Approximate values from a learned model for real and hypothetical materials (not calculations):

| formula | space group | theory | shear modulus [GPa] |
|---|---|---|---|
| rhombohedral AlAu4Cu2Zr | R-3m, rhombohedral | ML-r2SCAN | 23 |